Properties predicted by machine learning for known or invented materials (not simulated directly):

[ML-r2SCAN] a-Ta₂O₅-La₂O₃-Nb₂O₅-TiO₂ (molar ratio 41.7:17.4:14.8:26.1) (remark: a learned potential made the glass): εs = 21.6
[ML-r2SCANh] Al₂MgSiP₄ (Pc, no. 7): E_form = -0.64 eV atom⁻¹